# Predictions of a model fitted to DFT for known or invented materials (not calculations)

Q: What does ML-r²SCAN give for the (10-11) hexagonal AlLa2 surface [P63/mmc]?
A: The surface formation energy is 0.91 J m-2.

Q: What does ML-r²SCAN give for the (010) surface of Pd4Si [P-1]?
A: The work function φ is 4.75 eV.

Task: estimate the ML-r²SCAN result for monoclinic TbLiO2 [P21/c].
Answer: low-frequency dielectric constant 14.0

Task: estimate the ML-r²SCAN+rVV10 result for Nb(110) on Ti-ended Ti2AlC(0001) (211 MAX structure) (remark: this method failed a lab check).
Answer: interfacial cleavage energy 4.56 J m-2

Task: estimate the ML-HSE06+D3 result for tetragonal AlMg2AgTe4 [I-42m].
Answer: heat of formation -0.70 eV per atom

Task: estimate the ML-HSE06+SOC result for the GaAs1−xSbx (x = 0.375)/InxAl1−xAs (x = 0.8125) heterojunction, pseudomorphic on InP(001) (remark: this method failed a lab check).
Answer: band offset CBM(In0.8125Al0.1875As) − CBM(GaAs0.625Sb0.375) -0.27 eV

Q: What does ML-r²SCAN give for hexagonal WCoInS6 [P63/m]?
A: The predicted bandgap energy is 0.69 eV.

Task: estimate the ML-r²SCAN+U result for Li2Ni3SiO6 [F-43m].
Answer: effective hole mass 3.12 m_0

Task: estimate the ML-r²SCAN result for the (021) orthorhombic Sc2LaO5 surface [Cmcm].
Answer: surface formation energy 0.74 J m-2

Q: What does ML-r²SCAN give for Ti6ZnAl [Fm-3m]?
A: The predicted bandgap energy is 0.00 eV.

Q: What does ML-r²SCAN give for non-crystalline Si0.53In0.47O1.765 (remark: a learned potential made the glass)?
A: The predicted Eg including tail states is 3.32 eV.

Task: estimate the ML-r²SCAN result for Pt in dilute solid solution in hexagonal Cu [P63/mmc].
Answer: enthalpy of dissolution of the solute from its elemental form -0.53 eV

Task: estimate the ML-r²SCAN with HSE06 band edges result for Nb_Hf in rhombohedral Sr7HfB6O18 [R-3] (in the growth that favours it most) (remark: further charges may be stable).
Answer: defect formation energy E^f for a mid-gap Fermi level 0.92 eV

Task: estimate the ML-r²SCANh result for cubic TiAl12O20 [I23].
Answer: heat of formation -3.27 eV per atom

Task: estimate the ML-r²SCAN result for V_N⁰ in orthorhombic Mn2Y4CaSrN8 [Fddd] (N-rich).
Answer: E_form 1.17 eV

Task: estimate the ML-r²SCAN+rVV10 with HSE06 band edges result for the VSe2/single-layer PbI2 contact (remark: this method failed a lab check).
Answer: n-type Schottky barrier 0.95 eV

Task: estimate the ML-r²SCAN result for FeCo4Rh3 [P1].
Answer: compression modulus 209 GPa

Q: What does ML-r²SCAN give for the (301) surface of TiW4Si10 [I4/mmm]?
A: The surface formation energy is 2.34 J m-2.

Task: estimate the ML-r²SCAN result for the (001) cubic LaN surface [Fm-3m].
Answer: work function φ 2.35 eV

Task: estimate the ML-r²SCAN+rVV10 result for amorphous Sn36Zr29In23W12 oxide (remark: a learned potential made the glass).
Answer: formation energy per atom (E_form) -2.39 eV per atom

Task: estimate the ML-r²SCAN result for tetragonal Ni14AlU [P4/mmm].
Answer: intraband plasma frequency 2.62 eV

Task: estimate the ML-RPBE result for the (102) tetragonal Pt2Ga5C12 surface [I4mm].
Answer: DFT (RPBE) adsorption energy for O* 0.20 eV

Task: estimate the ML-r²SCAN with HSE06 band edges result for Bi_Ta in orthorhombic TaScO4 [Pnc2] (remark: further charges may be stable).
Answer: (+/0) level relative to the valence band maximum 1.13 eV

Task: estimate the ML-r²SCAN with HSE06 band edges result for ScAu/β-Ga2O3(100) (remark: this method failed a lab check).
Answer: n-type Schottky barrier 0.04 eV

Task: estimate the ML-r²SCAN result for the (010) surface of Fe4Ni7Zn [P-1].
Answer: surface formation energy 2.25 J m-2

Task: estimate the ML-HSE06 result for the (001) orthorhombic CuTb2KS4 surface [Cmcm] (from the bulk band edges) (remark: 4f levels left out).
Answer: valence band maximum below the vacuum level 5.32 eV

Task: estimate the ML-r²SCAN with HSE06 band edges result for HfPd3 on Si(001) (remark: this method failed a lab check).
Answer: n-type Schottky barrier 0.55 eV

Q: What does ML-r²SCAN give for orthorhombic AlCu2LaSr2O7 [Ima2]?
A: The modulus of rigidity is 64 GPa.

Q: What does ML-r²SCAN give for orthorhombic Ga4Fe5Tc [Pmmm] (remark: without LO-TO splitting)?
A: The ω_max(Γ) is 285 cm^-1.

Q: What does ML-r²SCAN+rVV10 with HSE06 band edges give for Te_i in tetragonal ordered ZnTe0.5Se0.5 [P-4m2] (remark: further charges may be stable)?
A: The (+/0) level relative to the valence band maximum is 0.33 eV.

Task: estimate the ML-r²SCAN result for monoclinic W7Al3Sc3Hf6N7 [P2/m].
Answer: predicted bandgap energy 0.00 eV

Q: What does ML-r²SCAN give for trigonal Al3Pd2Ti [P-3m1]?
A: The predicted bandgap energy is 0.00 eV.